Output of a DFT surrogate (not first-principles results):

## CdHg7Bi2TeSe10 (F-43m), Hg migration by the interstitial mechanism, charge: 2, path: the easiest
ML-r²SCAN on a learned potential's paths results
migration barrier: 0.50 eV

## interface between Os (0001) and KTaO₃ (110) (cubic perovskite structure)
ML-r²SCAN+rVV10 results
remark: this method failed a lab check
interfacial cleavage energy: 1.17 J m⁻²

## LaYMgO4 (P4122)
ML-DFT-r2SCAN results
ΔEf: -3.40 eV atom⁻¹

## CaHg₇Te₈O₁₆ (No. 12), (11-1) facet
ML-r²SCAN+rVV10 results
γ_surf: 0.35 J m⁻²